Machine-learning estimates, not calculations

At the ML-estimated r²SCAN+rVV10 level, Aea2 Si2CN4(100) on P42/mnm NiF2(100) shows an interface separation energy of 1.33 J/m².

According to ML-estimated r²SCAN+rVV10, the Cu(111)/NbRu(110) interface has an interface separation energy of 3.95 J/m².

At the ML-estimated r²SCAN+rVV10 level, the YGe$_{3}$(010)/HgCdO$_{2}$(11$\bar{1}$) interface (remark: this method failed a lab check: work of separation) shows an interface separation energy of 3.31 J/m².

According to ML-estimated r²SCAN+rVV10, cubic Rb2PtCl6(111) covered by spinel ZnAl2S4(111) has an interface separation energy of 0.72 J/m².